Calculated results with some random noise added

Formula & Space group & Case & Theory & Remark & Result \\
\hline
MgO & - & interstitial phosphorus (Pᵢ) diffusion, +3 charge state & approximate HSE06 & - & migration barrier (in all three dimensions) 1.94 eV \\
In2O3 & Ia-3 & H migration by the interstitial mechanism, bixbyite, charge +1 & approximate r²SCAN & - & migration barrier (in all three dimensions) 1.08 eV \\
θ-Al₂O₃ & - & interstitial lanthanum (Laᵢ) diffusion, +3 charge state & approximate r²SCAN & - & migration barrier (along [0 1 0]) 1.77 eV \\
3C-CSi & - & interstitial chlorine (Clᵢ) diffusion, -1 charge state & approximate r²SCAN & At the lowest form or the saddle a carrier is only weakly bound, and spreads over much of the supercell & migration barrier (in all three dimensions) 1.64 eV \\
ZnSe & F-43m & Cl migration by the vacancy mechanism, zinc-blende, on Se's site, paired with a vacancy of Se, charge +1 & approximate r²SCAN & - & migration barrier (in all three dimensions) 2.23 eV \\
zircon-type HfO₄Si & - & oxygen-vacancy-assisted migration of oxygen-site sulfur, neutral & approximate r²SCAN & At the highest saddle the closed shell isn't the lowest electronic state & migration barrier (in all three dimensions) 4.44 eV \\
rutile GeO₂ & - & interstitial molybdenum (Moᵢ) diffusion, +2 charge state, unpaired electrons: 2 & approximate r²SCAN & - & migration barrier (along [0 0 1]) 1.99 eV \\
rhombohedral AlLaO₃ & - & interstitial zinc (Znᵢ) diffusion, +2 charge state & approximate r²SCAN & - & migration barrier (in all three dimensions) 1.23 eV \\
Si & - & interstitial silver (Agᵢ) diffusion, +1 charge state & approximate HSE06 & - & migration barrier (in all three dimensions) 0.13 eV \\
ZrSiO4 & I41/amd & Pt migration by the interstitial mechanism, zircon-type, charge +2 & approximate r²SCAN & - & migration barrier (along [0 0 1]) 0.71 eV \\
hexagonal BN & - & interstitial tin (Snᵢ) diffusion, +2 charge state & approximate r²SCAN & - & migration barrier (within the (0 0 1) plane) 0.44 eV \\
Ge & Fd-3m & N migration by the interstitial mechanism, diamond-cubic, charge -1 & approximate r²SCAN & At the lowest form or the saddle a carrier is only weakly bound, and spreads over much of the supercell & migration barrier (in all three dimensions) 0.54 eV \\
AlN & - & aluminum-vacancy-assisted migration of aluminum-site iron, -3 charge state, unpaired electrons: 5 & approximate r²SCAN & - & migration barrier (within the (0 0 1) plane) 2.48 eV \\
ordered zinc-blende GeSi & - & interstitial bromine (Brᵢ) diffusion, +1 charge state & approximate HSE06 & At the highest saddle the closed shell isn't the lowest electronic state & migration barrier (in all three dimensions) 2.31 eV \\
OZn & - & interstitial bromine (Brᵢ) diffusion, -1 charge state & approximate HSE06 & - & migration barrier (in all three dimensions) 1 eV \\
monoclinic O₂Zr & - & interstitial hydrogen (Hᵢ) diffusion, -1 charge state & approximate r²SCAN & - & migration barrier (within the (1 0 0) plane) 1.99 eV \\